ML estimates for known or invented materials.

Task: estimate the ML-DFT (r2SCAN) result for Ga2RuY [No. 40].
Answer: plasma frequency 3.14 eV

Q: What does ML-DFT (r2SCAN) give for La5ZrRh6 [No. 71]?
A: The plasma frequency is 3.72 eV.

Task: estimate the ML-DFT (r2SCAN) result for strontium digermanide (SrGe2) [No. 63].
Answer: plasma frequency 3.90 eV

Task: estimate the ML-DFT (r2SCAN) result for YMo4N5 [No. 6].
Answer: plasma frequency 2.45 eV

Task: estimate the ML-DFT (r2SCAN) result for CaTi4Nb8Pt3 [No. 160].
Answer: plasma frequency 2.75 eV

Task: estimate the ML-r²SCAN, from the Fermi surface result for V3W5Cu2 [No. 123].
Answer: mean intraband plasma frequency 4.07 eV

Task: estimate the ML-DFT (r2SCAN) result for La3Ga3Al [No. 12].
Answer: plasma frequency 1.88 eV

Q: What does ML-DFT (r2SCAN) give for Yb6In9Sn4Au9 [No. 2]?
A: The plasma frequency is 2.94 eV.

Q: What does ML-DFT (r2SCAN) give for Sc5Al10Ag5Rh [No. 6]?
A: The plasma frequency is 2.97 eV.

Q: What does ML-DFT (r2SCAN) give for Zn3Ir2Rh [No. 70]?
A: The plasma frequency is 5.54 eV.

Task: estimate the ML-DFT (r2SCAN) result for KNbCuSbTe5 [No. 160].
Answer: plasma frequency 1.12 eV

Task: estimate the ML-DFT (r2SCAN) result for ZrTiOs2 [Fm-3m].
Answer: plasma frequency 3.22 eV

Q: What does ML-DFT (r2SCAN) give for Pd8InP2 [No. 12]?
A: The plasma frequency is 4.22 eV.

Q: What does ML-DFT (r2SCAN) give for Cu2HfSn [Fm-3m]?
A: The plasma frequency is 4.64 eV.

Task: estimate the ML-DFT (r2SCAN) result for Mn2Ni2Be [No. 121].
Answer: plasma frequency 3.07 eV

Q: What does ML-DFT (r2SCAN) give for Al5Pd [No. 65]?
A: The plasma frequency is 7.57 eV.

Q: What does ML-DFT (r2SCAN) give for NbMnCo6 [No. 187]?
A: The plasma frequency is 2.96 eV.

Task: estimate the ML-r²SCAN, from the Fermi surface result for SiNbS2 [No. 187].
Answer: mean intraband plasma frequency 3.74 eV

Q: What does ML-DFT (r2SCAN) give for Zr8Sc3NbAl2In3 [No. 12]?
A: The plasma frequency is 2.02 eV.

Task: estimate the ML-DFT (r2SCAN) result for Ni9SnSb2 [P4/mmm].
Answer: plasma frequency 3.04 eV

Q: What does ML-DFT (r2SCAN) give for MgCuSb [No. 216]?
A: The unscreened plasma frequency ω_p from the r²SCAN functional is 2.24 eV.

Task: estimate the ML-DFT (r2SCAN) result for La6Mg3Si2Ge12Ir23 [No. 115].
Answer: plasma frequency 2.99 eV

Task: estimate the ML-DFT (r2SCAN) result for Zr3MnFe3Ge2 [No. 189].
Answer: plasma frequency 2.20 eV

Q: What does ML-DFT (r2SCAN) give for SrIrZn3 [No. 63]?
A: The plasma frequency is 3.92 eV.

Q: What does ML-DFT (r2SCAN) give for V2Pd9Mg [No. 123]?
A: The plasma frequency is 3.04 eV.

Q: What does ML-DFT (r2SCAN) give for AgCu2GeS4 [No. 121]?
A: The plasma frequency is 2.39 eV.

Q: What does ML-DFT (r2SCAN) give for TbAl3Si [No. 10]?
A: The plasma frequency is 4.47 eV.

Q: What does ML-DFT (r2SCAN) give for ordered Hf2Se0.5S0.5 [No. 99]?
A: The plasma frequency is 3.07 eV.

Task: estimate the ML-DFT (r2SCAN) result for Mn3ScCN [No. 164].
Answer: plasma frequency 2.13 eV

Q: What does ML-DFT (r2SCAN) give for Y2Ca15Fe2 [R-3m]?
A: The plasma frequency is 1.72 eV.

Task: estimate the ML-DFT (r2SCAN) result for ScPt2Si2 [No. 36].
Answer: plasma frequency 3.49 eV

Task: estimate the ML-DFT (r2SCAN) result for CaYTeSe [No. 216].
Answer: plasma frequency 3.94 eV